Surrogate-model predictions

Task: estimate the ML-predicted r2SCAN+rVV10 result for an I-43d yttrium sesquicarbide (110)/Pm-3m Pd3Sn (110) stack.
Answer: ideal work of separation 3.19 J/m^2

Q: What does ML-predicted r2SCAN+rVV10 give for a P4132 Mo3Al2C (110)/Pm-3m rubidium auride (110) stack (remark: this method failed a lab check: work of separation)?
A: The ideal work of separation is 1.46 J/m^2.

Q: What does ML-predicted r2SCAN+rVV10 give for P63/mmc Ti2AlN(0001) on Pnma CsPbBr3(010) (remark: this method failed a lab check: work of separation)?
A: The ideal work of separation is 2.02 J/m^2.

Task: estimate the ML-predicted r2SCAN+rVV10 result for a P-4m2 Si3Ge (110) [diamond structure (100)]/P213 zirconium oxysulfide (100) stack.
Answer: ideal work of separation 2.11 J/m^2

Q: What does ML-predicted r2SCAN+rVV10 give for a Cmcm Hf3AlN (010)/Pm-3m NbIr3 (110) stack?
A: The ideal work of separation is 5.56 J/m^2.

Q: What does ML-predicted r2SCAN+rVV10 give for P4/nmm LaCuOS(101) on R-3m RbTmS2(10-14)?
A: The ideal work of separation is 1.26 J/m^2.

Q: What does ML-predicted r2SCAN+rVV10 give for an I4/mmm zirconium dihydride (101)/Fm-3m rubidium bromide (100) stack (remark: this method failed a lab check: work of separation)?
A: The ideal work of separation is 0.27 J/m^2.

Q: What does ML-predicted r2SCAN+rVV10 give for the gallium (010)/Al-ended lithium aluminate (101) interface (remark: this method failed a lab check: a work of adhesion's change between two substrates)?
A: The ideal work of separation is 1.15 J/m^2.

Q: What does ML-predicted r2SCAN+rVV10 give for a Fd-3m SrPd2 (100)/P-3m1 Ce2N2Se (01-11) stack (remark: this method failed a lab check: work of separation)?
A: The ideal work of separation is 1.54 J/m^2.

Q: What does ML-predicted r2SCAN+rVV10 give for a Fm-3m vanadium dihydride (111)/Pm-3m TbHg (100) stack?
A: The ideal work of separation is 2.5 J/m^2.

Q: What does ML-predicted r2SCAN+rVV10 give for a Fm-3m actinium dihydride (111)/Pm-3m Sr3SnO (100) stack?
A: The ideal work of separation is 1.22 J/m^2.

Task: estimate the ML-predicted r2SCAN+rVV10 result for P213 RhSi(100) on I4/mmm MoSi2(001).
Answer: ideal work of separation 3.25 J/m^2

Q: What does ML-predicted r2SCAN+rVV10 give for a Pm-3m yttrium hexaboride (111)/Pm-3m YZn (110) stack?
A: The ideal work of separation is 2.35 J/m^2.

Q: What does ML-predicted r2SCAN+rVV10 give for the iron (110)/tin dioxide (100) interface (remark: this method failed a lab check: a work of adhesion's change between two substrates)?
A: The ideal work of separation is 2.99 J/m^2.

Task: estimate the ML-predicted r2SCAN+rVV10 result for a Cmcm titanium disilicide (021)/P63/mmc titanium (10-11) stack.
Answer: ideal work of separation 4.18 J/m^2

Q: What does ML-predicted r2SCAN+rVV10 give for P63/mmc Zn(0001) on Pnnm CuSe2(101)?
A: The ideal work of separation is 0.84 J/m^2.